Estimates, from a fitted model

# ML-estimated optical refractive index; ML-estimated highest phonon frequency [cm⁻¹]; ML-estimated static dielectric constant
Zn₂RuN₂Cl₈F₁₀ = 1.64, 1240, 4.4
NaYbH₄ (P6̄, #174) = 2.06, 1466, 9
BaMo₂O₇ (barium dimolybdate) = 1.96, 972, 12
KBiSi₂O₆ = 1.76, 1079, 9
TbMnTeO₆ = 2.02, 718, 13
Na₂Zn₂(SO₄)₃ = 1.60, 1278, 7.4
NaZn₀.₁₃Sn₁.₈₇O₄ = 1.90, 754, 11
Ca₀.₀₈Be₀.₉₂O = 1.70, 1047, 8
Cs₂ScAgBr₆ = 1.87, 232, 9
Cr₀.₃Ba₂.₇Ta₂S₈ = 2.95, 431, 28
Na₃Mn₀.₈₅Fe₀.₁₅PCO₇ = 1.56, 1510, 7.8
ReI4O12 = 2.20, 934, 13
Rb₄PbO₄ = 1.77, 534, 9
Sc₂FeF₉ = 1.45, 645, 7.4
NaAuC₂N₂ (R3̄, #148) = 1.73, 2223, 5.8
CdClF = 1.76, 331, 9
RbCuF3 = 1.61, 485, 7.0
Er₂O₂(MnN₂) = 2.47, 721, 16
Al₀.₀₅Ga₁.₉₅O₃ (R3̄c, #167) = 1.97, 733, 14
Ca₂ScTaTe₂O₁₀ = 2.00, 854, 20
Pd₂CO₃F₂ = 2.03, 1567, 7.3
Sc₂AsPO₈ = 1.87, 1047, 11
NaIn(GeSe3)2 = 2.59, 320, 11
V2Zn2Ni3As2O15 = 2.00, 944, 9